Estimated by a model fitted to DFT

{"compound": "hexagonal ScAl3C3 (0001)/cubic CeO2 (111) stack", "method": "estimated r²SCAN+rVV10", "work per unit area to separate the interface into two free surfaces [J/m²]": 1.98}
{"compound": "pyrite-type PdSb2 (111)/hexagonal TaSi2 (0001) stack", "method": "estimated r²SCAN+rVV10", "work per unit area to separate the interface into two free surfaces [J/m²]": 3.01}